Estimates, from a fitted model

Columns: ML-estimated work function [eV]; ML-estimated Debye θ [K]
Cs2Se, 2.35 114
Cs3La3P4S16, 4.29 207
RbIn$_{3}$Te$_{2}$Se$_{3}$, 4.69 144
Re$_{6}$BAsO$_{25}$, 6.25 256
GePbS2, 4.67 192